# Learned estimates of DFT results for real and hypothetical materials (not calculations)

trigonal Ti5Mo4Zn [P321, No. 150]
functional: ML-r²SCAN
B0: 165 GPa

monoclinic CoB4HPd2O8 [C2/m, No. 12]
functional: ML-r²SCAN
B0: 155 GPa

tetragonal Ta9O21(PO4) [I-4, No. 82]
functional: ML-r2SCAN+rVV10
B0: 197 GPa

monoclinic RaGe4O9 [C2, No. 5]
functional: ML-r²SCAN
B0: 101 GPa

orthorhombic ReIr3Al5 [Cmmm, No. 65]
functional: ML-r²SCAN
B0: 224 GPa

tetragonal In2Ge3Se [I-4m2, No. 119]
functional: ML-r2SCAN+rVV10
B0: 54 GPa

monoclinic La3Mn2Fe2Rh2 [C2/m, No. 12]
functional: ML-r²SCAN
B0: 73 GPa

triclinic HfZrTa2C2N2 [P-1, No. 2]
functional: ML-r²SCAN
B0: 294 GPa

monoclinic Nb4Sn5Ge5Ir4Pt5 [P21/m, No. 11]
functional: ML-r²SCAN
B0: 164 GPa

hexagonal V4BeMn7 [P6/mmm, No. 191]
functional: ML-r²SCAN
B0: 91 GPa

Li10InBN8 [P-62m]
functional: ML-r²SCAN
B0: 79 GPa

WAs2Sb2 [P3m1]
functional: ML-r2SCAN+rVV10
B0: 47.1 GPa

monoclinic LaO2 [P21/c, No. 14]
functional: ML-r²SCAN
B0: 119 GPa

Cs2KTiBr6 [Immm]
functional: ML-r2SCAN+U
B0: 15.3 GPa

tetragonal Ta12Fe8CoRu7 [I4/mmm, No. 139]
functional: ML-r²SCAN
B0: 241 GPa

trigonal HfSc4B4SZn2 [P-3m1, No. 164]
functional: ML-r²SCAN
B0: 119 GPa

orthorhombic Bi6FeTi4O18 [Fmm2, No. 42]
functional: ML-r2SCAN+U
B0: 93 GPa

Ca2ScSnSi2O9F [P1]
functional: ML-r²SCAN
B0: 119 GPa

CaBa2Se3 [Cc]
functional: ML-r²SCAN
B0: 35.7 GPa

monoclinic Sr5Al2As6 [P21/c, No. 14]
functional: ML-r2SCAN+rVV10
B0: 48.5 GPa

tetragonal HfRh2Ag [P4/mmm, No. 123]
functional: ML-r²SCAN
B0: 193 GPa

monoclinic Be2Ti3O8 [C2/m, No. 12]
functional: ML-r2SCAN+U+rVV10
B0: 181 GPa

tetragonal AcHf8Si2P [I4/mmm, No. 139]
functional: ML-r²SCAN
B0: 109 GPa

orthorhombic ScU2Co3Ge2Cl4 [Pbam, No. 55]
functional: ML-r²SCAN
B0: 41.7 GPa